amorphous Al/Y-doped Ga2O3 (15 cation % Al and 8 cation % Y) / ML-r2SCAN+rVV10 (remark: a learned potential made the glass) / modulus of elasticity 120 GPa
amorphous TiPTeSe (atomic ratio Ti:P:Te:Se = 5:22:32:41) / ML-r2SCAN+rVV10 (remark: a learned potential made the glass) / modulus of elasticity 17.7 GPa
amorphous W23.9Al4.5O58N13.6 / ML-r2SCAN+rVV10 (remark: a learned potential made the glass) / modulus of elasticity 63 GPa
amorphous Si28.6Al10O39.9N21.5 / ML-r2SCAN+rVV10 (remark: a learned potential made the glass) / modulus of elasticity 143 GPa
amorphous Si:H (75 at.% Si and 25 at.% H, density 2.341 g/cm³) / ML-r2SCAN+rVV10 (remark: a learned potential made the glass) / modulus of elasticity 105 GPa
amorphous Sn52In38Ge10 oxide / ML-r2SCAN+rVV10 (remark: a learned potential made the glass) / modulus of elasticity 115 GPa
amorphous SiC:H (49 at.% Si, 43 at.% C and 8 at.% H, density 2.321 g/cm³) / ML-r2SCAN+rVV10 (remark: a learned potential made the glass) / modulus of elasticity 173 GPa
amorphous Ti46B32Y22 oxide / ML-r2SCAN+rVV10 (remark: a learned potential made the glass) / modulus of elasticity 100 GPa
amorphous Co72B18Bi10 / ML-r²SCAN (remark: a learned potential made the glass; the modulus is about 15% above a fully relaxed glass's) / modulus of elasticity 122 GPa
amorphous Hf13.2La9.7Y9.3Mg6.6O61.3 / ML-r2SCAN+rVV10 (remark: a learned potential made the glass) / modulus of elasticity 113 GPa
amorphous Ti19.8Zr7.8Nb4.9O67.5 / ML-r2SCAN+rVV10 (remark: a learned potential made the glass) / modulus of elasticity 120 GPa
amorphous Zr15Hf13.7Ti4.7O66.7 / ML-r2SCAN+rVV10 (remark: a learned potential made the glass) / modulus of elasticity 141 GPa
amorphous Al65N25Si10 at 2.335 g/cm³ / ML-r2SCAN+rVV10 (remark: a learned potential made the glass) / modulus of elasticity 137 GPa
amorphous Si54Al46 oxynitride with 24% N / ML-r2SCAN+rVV10 (remark: a learned potential made the glass) / modulus of elasticity 138 GPa
amorphous P24.7Sc5.4O69.9 / ML-r2SCAN+rVV10 (remark: a learned potential made the glass) / modulus of elasticity 57 GPa
amorphous P19.4Lu12.9O67.7 / ML-r2SCAN+rVV10 (remark: a learned potential made the glass) / modulus of elasticity 65 GPa
amorphous Sn41Zn30Ga16Al13 oxide / ML-r2SCAN+rVV10 (remark: a learned potential made the glass) / modulus of elasticity 121 GPa
amorphous Hf21.7Zr9.7Si2O66.7 / ML-r2SCAN+rVV10 (remark: a learned potential made the glass) / modulus of elasticity 142 GPa
amorphous GeSbTeSe (atomic ratio Ge:Sb:Te:Se = 22:36:35:7) / ML-r2SCAN+rVV10 (remark: a learned potential made the glass) / modulus of elasticity 26.3 GPa
amorphous Al35B33Si27La5 oxynitride with 48% N / ML-r2SCAN+rVV10 (remark: a learned potential made the glass) / modulus of elasticity 136 GPa
amorphous CoPC (atomic ratio Co:P:C = 74:20:6) / ML-r²SCAN (remark: a learned potential made the glass; the modulus is about 15% above a fully relaxed glass's) / modulus of elasticity 167 GPa
a-Sn-Se-Te-S (25 at.% Se, 20 at.% Te and 13 at.% S, balance Sn) / ML-r2SCAN+rVV10 (remark: a learned potential made the glass) / modulus of elasticity 24.4 GPa
amorphous In31Cu24Sn23Fe22 oxide / ML-r2SCAN+rVV10 (remark: a learned potential made the glass) / modulus of elasticity 106 GPa
amorphous H71B29 / ML-r²SCAN (remark: a learned potential made the glass; the modulus is about 15% above a fully relaxed glass's) / modulus of elasticity 88 GPa
amorphous PbAgTeS (atomic ratio Pb:Ag:Te:S = 13:11:55:21) / ML-r2SCAN+rVV10 (remark: a learned potential made the glass) / modulus of elasticity 24.6 GPa
amorphous Al31.7Ge6.9O61.4 / ML-r2SCAN+rVV10 (remark: a learned potential made the glass) / modulus of elasticity 149 GPa
amorphous B54Ca46 oxide / ML-r2SCAN+rVV10 (remark: a learned potential made the glass) / modulus of elasticity 65 GPa
amorphous Zr18.3Hf10.3Te9.5O32.8N29.1 / ML-r2SCAN+rVV10 (remark: a learned potential made the glass) / modulus of elasticity 122 GPa
amorphous N53B24P23 / ML-r²SCAN (remark: a learned potential made the glass; the modulus is about 15% above a fully relaxed glass's) / modulus of elasticity 135 GPa
amorphous Si-Fe-H-C (21 at.% Fe, 13 at.% H and 10 at.% C, balance Si, 2.523 g/cc) / ML-r2SCAN+rVV10 (remark: a learned potential made the glass) / modulus of elasticity 161 GPa
amorphous S63Ge27Ba10 oxide / ML-r2SCAN+rVV10 (remark: a learned potential made the glass) / modulus of elasticity 40.8 GPa
amorphous Si30.5Sr5.4Ba2.7O46.1N15.4 / ML-r2SCAN+rVV10 (remark: a learned potential made the glass) / modulus of elasticity 86 GPa